# Predictions of a model fitted to DFT

With ML-r2SCAN+rVV10 with HSE06 band edges, we obtain for TiSi2 (001) (Cmcm) on tetragonal TmOI (001) (remark: this method failed a lab check; 4f levels left out) an n-SBH of 1.52 eV. With ML-r2SCAN+rVV10 on a learned potential's paths, we obtain for Ba vacancy hopping in Ba5As3F (I4/mcm) (ion charge: 2, path: the easiest) a migration energy ΔEm of 0.66 eV. Calculations on amorphous silicon aluminum oxynitride (Al/(Si+Al) = 0.07, N/(N+O) = 0.14) with ML-HSE06 (remark: a learned potential made the glass) yield a predicted electronic gap counting tail states of 5.21 eV. Calculations on the (100) surface of MgAl2GeP4 (I-4) with an ML model of the study of adsorption in HSE06 (starting from r2SCAN's structures) yield a ΔE_ads(CO) at the HSE06 level of -0.69 eV. Calculations on the (110) face of FeSr6Sb2O15 (Pm) with ML-r²SCAN yield an E_vac − E_VBM of 4.55 eV. With an ML model of a dielectric-dependent hybrid + SOC, we obtain for the LaYO3/PbTiO3 heterojunction, pseudomorphic on BiScO3(001) (remark: this method failed a lab check) a conduction-band edge of PbTiO3 above that of LaYO3 of -3.44 eV. With ML-RPBE, we obtain for the (102) surface of ZnIn2S4 (I-42m) an adsorption energy of atomic nitrogen at the GGA-RPBE level of 2.37 eV. With ML-r²SCAN, we obtain for V3Ca2O8 (C2/m) a high-frequency relative permittivity of 5.11. With ML-r2SCAN+U, we obtain for the (100) face of BeGeO3 (Aem2) an E_surf of 0.81 J/m^2. Calculations on the β-AlGaO3/β-(Al0.75Ga0.25)2O3 heterojunction, pseudomorphic on β-Ga2O3(010) with an ML model of a dielectric-dependent hybrid + SOC (remark: this method failed a lab check) yield a conduction-band edge of β-Al1.5Ga0.5O3 above that of β-AlGaO3 of 0.38 eV. With ML-r²SCAN, we obtain for Ga2La4Si5 (C2/m) a modulus of rigidity (G) of 52 GPa. With ML-HSE06, we obtain for Cu4Mn2GePO8 (R3) a predicted band gap of 2.13 eV. Calculations on the (0001) face of Zr3PC2 (P63/mmc) with an ML model of the study of adsorption in HSE06+D4 (starting from r2SCAN's structures) yield a hydrogen adsorption energy E_ads at the HSE06-D4 level of -1.45 eV. Calculations on CdSi2Ag2S6 (Pnma) (T = 300 K) with ML-r²SCAN yield a lattice thermal conductivity without isotope scattering of 0.62 W/m-K. Calculations on Sc3LiSb4N8 (P31m) with ML-HSE06 with spin-orbit coupling where it matters, over all directions yield an electron effective mass of 0.50 m0. Calculations on amorphous silicon lanthanum aluminum oxynitride (La/(Si+La+Al) = 0.2, Al/(Si+La+Al) = 0.06, N/(N+O) = 0.09) with ML-HSE06 (remark: a learned potential made the glass) yield a predicted electronic gap counting tail states of 5.00 eV.